Surrogate-model predictions

| compound | functional | remark | work of separation [J/m²] |
|---|---|---|---|
| TiB(001) [Pnma] covered by MoP2(010) [Cmc2_1] | surrogate r2SCAN+rVV10 | - | 2.88 |
| TlInS2(10-10) [P6_3/mmc] covered by SmRh(100) [Pm-3m] | surrogate r2SCAN+rVV10 | this method failed a lab check: work of separation | 2.16 |
| BaNbO3(100) [Pm-3m] covered by ZrAl3(001) [I4/mmm] | surrogate r2SCAN+rVV10 | - | 2.43 |
| PdTe2(0001) [P-3m1] covered by Pt(111) [Fm-3m] | surrogate r2SCAN+rVV10 | - | 2.1 |
| YbSi2(11-20) [P6/mmm] covered by Na(110) [Im-3m] | surrogate r2SCAN+rVV10 | - | 0.93 |
| ZnGeAs2(110) [I-42d] covered by Mo3Al2C(110) [P4_132] | surrogate r2SCAN+rVV10 | this method failed a lab check: work of separation | 2.17 |
| K2PtCl6(100) [Fm-3m] covered by YPtSb(110) [F-43m] | surrogate r2SCAN+rVV10 | - | 0.99 |
| Ir2Si(001) [Pnma] covered by Pd4Se(110) [P-42_1c] | surrogate r2SCAN+rVV10 | - | 3.52 |
| interface between Ti(0001) and MnP-structured PdSi(011) | surrogate r2SCAN+rVV10 | this method has passed no lab check, and failed one on pairs that react | 3.96 |
| SnSe2(0001) [P-3m1] covered by Ti2N(110) [P4_2/mnm] | surrogate r2SCAN+rVV10 | this method failed a lab check: work of separation | 4.1 |
| K2O(111) [Fm-3m] covered by MoP(10-10) [P-6m2] | surrogate r2SCAN+rVV10 | this method failed a lab check: work of separation | 0.71 |
| KMgH3(110) [Pm-3m] covered by LaSF(001) [P4/nmm] | surrogate r2SCAN+rVV10 | - | 1.04 |
| Cmcm CrB(111) on F-43m CdSe(110) | surrogate r2SCAN+rVV10 | this method failed a lab check: work of separation | 1.07 |
| Si(110) [Fd-3m] covered by NdAlO3(11-20) [R-3c] | surrogate r2SCAN+rVV10 | - | 1.82 |
| Fm-3m La(111) on I4/mmm WSi2(001) | surrogate r2SCAN+rVV10 | - | 3.5 |
| P63/mmc AuSn(10-11) on F-43m ZnTe(100) | surrogate r2SCAN+rVV10 | this method failed a lab check: work of separation | 0.82 |
| interface between Fe(110) and TiO2-terminated cubic perovskite-structured SrTiO3(001) | surrogate r2SCAN+rVV10 | this method failed a lab check: a work of adhesion's change between two substrates | 1.95 |
| Ti(0001) on LiCl(001) (rock salt structure) | surrogate r2SCAN+rVV10 | this method failed a lab check: a work of adhesion's change between two substrates | 0.57 |
| La(0001) [P6_3/mmc] covered by Zr5Si3(0001) [P6_3/mcm] | surrogate r2SCAN+rVV10 | - | 2.52 |
| RbTmS2(10-14) [R-3m] covered by ErMg(111) [Pm-3m] | surrogate r2SCAN+rVV10 | this method failed a lab check: work of separation | 1.43 |
| AgAlSe2(110) [I-42d] covered by CoAl(100) [Pm-3m] | surrogate r2SCAN+rVV10 | this method failed a lab check: work of separation | 2.98 |
| K3Sb(0001) [P6_3/mmc] covered by ZrSe2(0001) [P-3m1] | surrogate r2SCAN+rVV10 | - | 0.57 |
| interface between Zn(0001) and Mn5Si3-structured Ti5Si3(10−10) | surrogate r2SCAN+rVV10 | this method has passed no lab check, and failed one on pairs that react | 2.13 |
| NaTmS2(10-14) [R-3m] covered by InTe(111) [Fm-3m] | surrogate r2SCAN+rVV10 | this method failed a lab check: work of separation | 0.64 |
| Pnma YScO3(001) on Pnma LaGaO3(100) | surrogate r2SCAN+rVV10 | - | 3.03 |
| Ta5N6(0001) [P6_3/mcm] covered by PrHg(111) [Pm-3m] | surrogate r2SCAN+rVV10 | - | 3.22 |
| PtCoO2(11-20) [R-3m] covered by Ti2InN(10-10) [P6_3/mmc] | surrogate r2SCAN+rVV10 | - | 2.46 |
| Tl(0001) on Mo2N(100) (anti-anatase structure) | surrogate r2SCAN+rVV10 | this method has passed no lab check, and failed one on pairs that react | 1.63 |
| ZnTe(100) [F-43m] covered by Au(100) [Fm-3m] | surrogate r2SCAN+rVV10 | this method failed a lab check: work of separation | 1.07 |
| Fm-3m Pt(111) on Pnma SrCaGe(100) | surrogate r2SCAN+rVV10 | this method failed a lab check: work of separation | 2.01 |
| K2MgH4(001) [I4/mmm] covered by Ca2ZnN2(001) [I4/mmm] | surrogate r2SCAN+rVV10 | - | 0.33 |
| GeF2(100) [P2_12_12_1] covered by Cu2CdSnS4(001) [I-42m] | surrogate r2SCAN+rVV10 | - | 0.26 |